Ag<sub>16</sub>Ba<sub>6</sub>CaInLa (P6<sub>3</sub>/mmc) / ML-r²SCAN / predicted band gap 0.00 eV
C<sub>15</sub>H<sub>9</sub>NO<sub>6</sub> (I-4) / ML-r2SCAN+U and HSE06 / static dielectric constant 3.96
P42/mnm MnO2(101) on Fd-3m Si(100), fit 2 / ML-r2SCAN+rVV10 with HSE06 band edges / valence offset (film less substrate) -1.17 eV
Mn3Al9CoNi3 (Cmmm) / ML-HSE06 with spin-orbit coupling / predicted band gap 0.00 eV
SrZn<sub>5</sub>(30-31) surface (P6/mmm) / ML-r2SCAN+rVV10 / surface energy 1.14 J/m²
Nb<sub>2</sub>O<sub>10</sub>Sr<sub>2</sub>Te (Pbca), interstitial strontium (Sr<sub>i</sub>) diffusion, ion charge: 2, path: the easiest / ML-r2SCAN on a learned potential's paths / migration barrier 1.22 eV
Be<sub>9</sub>Ga<sub>2</sub>P<sub>12</sub>Sb<sub>4</sub> (Cmcm) / ML-r²SCAN / hole mass 0.37 m_e
Ca6SnNb4O18 (R-3m), Nb on Sn's site, in the growth that favours it most / ML-r2SCAN with HSE06 band edges (remark: further charges may be stable) / formation energy with Fermi level in mid gap -0.37 eV
SrO2 (Pnma), F on O's site / ML-r2SCAN with HSE06 band edges (remark: further charges may be stable) / transition level above valence band (0/-1) 1.49 eV
CaGa<sub>16</sub>Y<sub>7</sub>(10-11) surface (P6/mmm) / ML-r²SCAN / surface energy 1.14 J/m²
P63mc CdS(11-20) on Pm-3m CsHgF3(100) / ML-r2SCAN+rVV10 with HSE06 band edges / valence offset (film less substrate) 0.86 eV
CdGeS<sub>4</sub>Sr(1 0 0) surface (Ama2) / ML-RPBE / adsorption energy of CH3 by RPBE 1.61 eV
Si4Sb2TeO10 (Pccn) / ML-HSE / predicted band gap 3.65 eV
Ge<sub>0.64</sub>Al<sub>0.26</sub>Y<sub>0.1</sub>O<sub>x</sub> glass / an ML model of a learned potential / density 3.53 g/cm³
Ca<sub>3</sub>Rb<sub>2</sub>S<sub>4</sub> (P2/c), for T = 300 K / ML-r²SCAN / isotopically pure lattice thermal conductivity 1.76 W/(m K)
YCu<sub>2</sub> contact on ZnO (0001) / ML-r2SCAN with HSE06 band edges (remark: this method failed a lab check) / electron barrier -0.55 eV
ScTiTaO6 (P312), (10-12) surface / ML-r²SCAN / surface energy 1.10 J/m²
BeMgSi(1 0 0) surface (F-43m) / ML-r²SCAN / surface energy 1.04 J/m²
Ir<sub>6</sub>Mg<sub>2</sub>Ni<sub>3</sub>V (C2/m) / ML-r²SCAN / mean linear thermal expansion at 300 K 8.7 ppm/K
As<sub>3</sub>In<sub>2</sub>K<sub>3</sub> (P2<sub>1</sub>/m), As<sub>In</sub> / ML-HSE (remark: further charges may be stable) / transition level above valence band (+1/0) 0.44 eV
crystalline Nb3Ti on amorphous Al2O3 with 4.5 O/nm² between them / ML-r²SCAN (remark: a learned potential made the glass; this method failed a lab check) / effective work function 3.96 eV
Pt2Rh2AsP (P4mm) / ML-r²SCAN / plasma frequency 3.36 eV
GeSe<sub>5</sub>Y<sub>2</sub> (P2<sub>1</sub>/c) / ML-r2SCAN+rVV10 / predicted band gap 1.55 eV
I41md NbP(101) on Fm-3m NdSb(100) / ML-r2SCAN+rVV10 (remark: this method failed a lab check) / work of separation 1.71 J/m²